Approximate values from a learned model (not calculations)

We ran ML-r2SCAN with HSE06 band edges on a substitutional titanium impurity at the aluminum site in Al<sub>2</sub>SiO<sub>5</sub> (No. 58) (remark: further charges may be stable) and found that its (0/+) thermodynamic transition level above the valence band edge is 3.86 eV. When C on O's site in BaMgO2 (Cmcm) is calculated with ML-r2SCAN with HSE06 band edges (remark: further charges may be stable), the (0/+) thermodynamic transition level above the valence band edge is 2.27 eV. When Y on Ba's site in BaO (Fm-3m) is calculated with ML-HSE06 (remark: further charges may be stable), the (0/+) thermodynamic transition level above the valence band edge is 3.36 eV. When W on V's site in Ba2VN3 (Cmce) is calculated with ML-r2SCAN with HSE06 band edges (remark: further charges may be stable), the (0/+) thermodynamic transition level above the valence band edge is 2.36 eV. We ran ML-r2SCAN with HSE06 band edges on a substitutional hydrogen impurity at the tellurium site in Li<sub>2</sub>TeO<sub>4</sub> (lithium tellurate) (No. 91) (remark: further charges may be stable) and found that its (0/+) thermodynamic transition level above the valence band edge is 1.59 eV. When a substitutional samarium impurity at the calcium site in ZrCa<sub>3</sub>Si<sub>2</sub>O<sub>9</sub> (No. 14) is calculated with ML-HSE06 (remark: further charges may be stable; 4f levels left out), the (0/+) thermodynamic transition level above the valence band edge is 5.41 eV. We ran ML-r2SCAN+rVV10 with HSE06 band edges on interstitial Cu in Cu2Ga3AsSe2S2 (I-4m2) (remark: further charges may be stable) and found that its (0/+) thermodynamic transition level above the valence band edge is 1.18 eV. When a sulfur monovacancy in Gd<sub>2</sub>OS<sub>2</sub> (No. 14) is calculated with ML-DD-RSH-CAM (remark: further charges may be stable), the (0/+) thermodynamic transition level above the valence band edge is 3.01 eV.